At the ML-HSE level, the point defect F_S in YHg₂CuS₄ [Pmn2₁] (remark: further charges may be stable) shows a transition level above valence band (+1/0) of 1.3 eV.
According to ML-r²SCAN, SnAlBaNa₃O₆ [C2] has a shear modulus of 49 GPa.
According to ML-r²SCAN+rVV10, Cu3Au(111) on MgSiN2(100) (β-NaFeO2 structure) (remark: this method failed a lab check) has a work of separation of 1.8 J/m².
At the ML-HSE level, amorphous 34.2La₂O₃·37.6SiO₂·28.2SrO (remark: a learned potential made the glass) shows an estimated gap with tail states of 5.2 eV.
According to ML-r²SCANh, WTl₂O₆ [Aea2] (remark: without LO-TO splitting) has a top optical phonon of 862 cm-1.
At the ML-r²SCAN+rVV10 level, Pnma GdAlO3(100) on Fm-3m Cs2SnCl6(110) (remark: this method failed a lab check) shows a work of separation of 0.4 J/m².
At the ML-r²SCAN level, Ti₁₀AlMgBO₂₄ [P1] shows a bulk modulus of 187 GPa.
According to ML-r²SCAN+rVV10, Ca₈Sb₇RhSe₂₄ [P2/m] has a bulk modulus of 42 GPa.
According to ML-r²SCAN+rVV10 with HSE06 band edges, the ZrSe₂(0001)/Si(111) heterojunction, lattice match 4 has a valence offset (film less substrate) of 0.1 eV.
At the ML-GGA-PBEsol level, the (001) facet of Os₄LaRbSi₄ [P4/mmm] shows a surface energy of 0.3 J/m2.
According to ML-r²SCAN, Bi₂GaMnZr₉ [Pnma] has an estimated band gap of 0.0 eV.
According to ML-HSE06+SOC, Zn0.0625Cd0.9375Se/Al0.25Ga0.75As0.25Sb0.75 on GaSb(001) (remark: this method failed a lab check) has an electron barrier from the first layer into the second of 0.6 eV.
At the ML-r²SCAN with HSE06 band edges level, the point defect Al_Si in SiPN₃ [Cc] (remark: further charges may be stable) shows a transition level above valence band (0/-1) of 1.1 eV.
At the ML-r²SCAN level, the TiGa₃/CdSe(10-10) metal-semiconductor junction shows an interface energy of 0.8 J/m².
At the ML-r²SCAN+rVV10 level, BiGeSe₂ [P-1] shows an energy of formation of -0.2 eV/atom.
According to ML-r²SCAN, Th8Ga16Ni8PdRh7 [Cmce] has an estimated band gap of 0.0 eV.
At the ML-r²SCAN level, Ba₄Ca₄Ag₂PAu [P2/m] shows a plasma frequency of 1.7 eV.
According to ML-HSE, the (111) surface of Ge16HF31 [P1] (from the bulk band edges) has an ionization energy of 7.2 eV.
According to ML-r²SCAN+rVV10, MoCoSc₅Ce₅ [P6mm] has an estimated band gap of 0.0 eV.
According to ML-HSE, the point defect Si_Ga in GaN [F-43m] (remark: further charges may be stable) has a transition level above valence band (+1/0) of 3.0 eV.
According to ML-r²SCAN, the (117) facet of NFe₈ [Fmmm] has a surface energy of 2.2 J/m2.
According to ML-r²SCAN+rVV10, CdH₁₀C₃N₁₇O₆ [C2/c] has a shear modulus of 11 GPa.
At the ML-r²SCAN level, Hf₇SnO₁₆ [P1] (remark: without LO-TO splitting) shows a top optical phonon of 765 cm-1.
According to ML-r²SCAN+rVV10, Ta2PtS5 [Cmcm] has an estimated band gap of 0.0 eV.
According to ML-r²SCAN+rVV10 with HSE06 band edges, the VN(100)–ML Sb₂Te₃ interface (remark: this method failed a lab check) has an electron barrier of -0.3 eV.
At the ML-r²SCAN level, an amorphous SiO₂/HfO₂ stack with an oxide layer whose cations are 75% tantalum and 25% mercury (remark: a learned potential made the glass; this method failed a lab check; the HfO2 is largely crystalline) shows a threshold shift of -0.52 V.
At the ML-r²SCAN+rVV10 with HSE06 band edges level, the Ni(111)–ML HfSe₂ interface (remark: this method failed a lab check) shows an electron barrier of 0.2 eV.
According to ML-HSE, the point defect C_O in Zr₃O₃N₂ [Cm] (remark: further charges may be stable) has a transition level above valence band (+1/0) of 1.7 eV.
At the ML-r²SCAN+rVV10 with HSE06 band edges level, the point defect Zn_In in chalcopyrite InCuTe₂ (remark: further charges may be stable) shows a transition level above valence band (0/-1) of 0.0 eV.
At the ML-HSE06+SOC level, the junction between AlGaSb (Al content 31.25%) and In₀.₂₅Al₀.₅₆₂₅Ga₀.₁₈₇₅As₀.₂₅Sb₀.₇₅ grown on GaSb(001) (remark: this method failed a lab check) shows an electron barrier from the first layer into the second of -0.1 eV.
According to ML-r²SCAN+rVV10 with HSE06 band edges, P42/nmc ZrO2(001) on P42/mnm MgF2(110) has a valence offset (film less substrate) of 2.2 eV.
According to ML-r²SCAN, Cu₅Pt₂Rh [I4/mmm] has an estimated band gap of 0.0 eV.